ML-r²SCAN with HSE06's shift predicts that Ta-doped GeO2 glass (5 cation % Ta) (remark: a learned potential made the glass; this method failed a lab check) has a predicted Tauc bandgap Eg of 5.0 eV.

ML-r²SCAN with HSE06's shift gives amorphous Zr34Ta30Hf26Nb10 oxide (remark: a learned potential made the glass; this method failed a lab check) a predicted Tauc bandgap Eg of 4.6 eV.

ML-r²SCAN with HSE06's shift gives amorphous As29P13Sb8Te50 (remark: a learned potential made the glass; this method failed a lab check) a predicted Tauc bandgap Eg of 0.6 eV.

ML-r²SCAN with HSE06's shift gives Si20.3Al18O49.3N12.3 glass (remark: a learned potential made the glass; this method failed a lab check) a predicted Tauc bandgap Eg of 5.7 eV.